# Neural-network predictions for known or invented materials (not calculations)

formula & space group & theory & onset of direct absorption at 1 per μm [eV] \\
\hline
K9Mn7ZnCo7H46 & P312, No. 149 & ML-r2SCAN shifted to the HSE06 gap & 2.63 \\
SrCr4Pb3F20 & P4/nmm, No. 129 & ML-r2SCAN+U shifted to the HSE06 gap & 4.94 \\
Cs2K2MgSb2 & R-3m, No. 166 & ML-r2SCAN+rVV10 shifted to the HSE06 gap & 1.84 \\
K2LiScF6 & Fm-3m, No. 225 & ML-r2SCAN shifted to the HSE06 gap & 9.48 \\
NpScTe2I2 & Pmm2, No. 25 & ML-r2SCAN+rVV10 shifted to the HSE06 gap & 1.62 \\
ZnMn3TiO8 & Cm, No. 8 & ML-r2SCAN+U shifted to the HSE06 gap & 2.66 \\
Nd6MgUBiO15 & R-3, No. 148 & ML-r2SCAN shifted to the HSE06 gap & 2.85 \\
Ba4In8Si7GeTe32 & I-4, No. 82 & ML-r2SCAN shifted to the HSE06 gap & 1.64 \\
Rb2Cs3TlBr6 & C2/m & ML-r2SCAN shifted to the HSE06 gap with spin–orbit coupling & 4.52 \\
VCo2O2F7 & P1, No. 1 & ML-r2SCAN+U shifted to the HSE06 gap & 3.44 \\
Sr3ZrTi2O9 & P-3m1, No. 164 & ML-r2SCAN shifted to the HSE06 gap & 4.13 \\
Fr2Cd2Po2S & C2/m, No. 12 & ML-r2SCAN+rVV10 shifted to the HSE06 gap & 1.63 \\
LiGaSiO4 & P31c, No. 159 & ML-r2SCAN shifted to the HSE06 gap & 6.55 \\
Rb3SbS4 & I-42m, No. 121 & ML-r2SCAN+rVV10 shifted to the HSE06 gap & 3.63 \\
Ba10Ni5WMo4O30 & P-1, No. 2 & ML-r2SCAN+U shifted to the HSE06 gap & 3.67 \\
RbBiBe2O4 & I-4m2, No. 119 & ML-r2SCAN shifted to the HSE06 gap with spin–orbit coupling & 2.69 \\
Ca5SnBr12 & C2/m, No. 12 & ML-r2SCAN+rVV10 shifted to the HSE06 gap & 4.38 \\
Np2SbBr11F8 & C2, No. 5 & ML-r2SCAN+rVV10 shifted to the HSE06 gap & 1.73 \\
BaSnIr2O6 & P4/m, No. 83 & ML-r2SCAN shifted to the HSE06 gap & 2.52 \\
Sr3In2P4 & Pnnm, No. 58 & ML-r2SCAN+rVV10 shifted to the HSE06 gap & 1.47 \\
Mg2CrTaO6 & Pnnm, No. 58 & ML-r2SCAN+U shifted to the HSE06 gap & 4.56 \\
N9H13Ga & Pm, No. 6 & ML-r2SCAN+rVV10 shifted to the HSE06 gap & 4.06 \\
NaV2AsO8 & Immm, No. 71 & ML-r2SCAN shifted to the HSE06 gap & 3.75 \\
MgMnGe2S6 & C2/c & ML-r2SCAN+rVV10 shifted to the HSE06 gap & 2.57 \\
Li4Ni3SnP4O16 & C2/c, No. 15 & ML-r2SCAN+U shifted to the HSE06 gap & 4.42 \\
Ga2Mn2O7 & P-1, No. 2 & ML-r2SCAN shifted to the HSE06 gap & 3.32 \\
RbSbOSe & Cc, No. 9 & ML-r2SCAN+rVV10 shifted to the HSE06 gap & 2.87 \\
Li2Ag(GeO3)2 & P-1, No. 2 & ML-r2SCAN shifted to the HSE06 gap & 2.59 \\
NaVF6 & R-3m, No. 166 & ML-r2SCAN shifted to the HSE06 gap & 5.14 \\
RbNaTlBi & R3m, No. 160 & ML-r2SCAN+rVV10 shifted to the HSE06 gap & 0.88 \\
In2YI4Cl2 & C2/m & ML-r2SCAN+rVV10 shifted to the HSE06 gap & 3.02 \\
C16H28O2Te2Si4 & P-1, No. 2 & ML-r2SCAN+rVV10 shifted to the HSE06 gap & 3.90 \\